At the ML-r²SCAN level, the (001) surface plane of Pd₄AuSb (space group C2/m) shows a DFT-r2SCAN COOH adsorption energy of -0.70 eV.
According to ML-r²SCAN, the (1̄21) surface plane of Al(N₃)₃ (space group P1̄) has a surface energy per unit area of 0.12 J/m².
According to ML-r2SCAN+rVV10 with HSE06 band edges, the tetragonal BaTiO₃(100)/orthorhombic Si₂N₂O(100) heterojunction, fit 3 has a VBM of BaTiO₃ relative to Si₂N₂O of 0.97 eV.
According to ML-r2SCAN+rVV10, bilayer ZrTeS (remark: this method failed a lab check) has a work of separation of 0.283 J/m².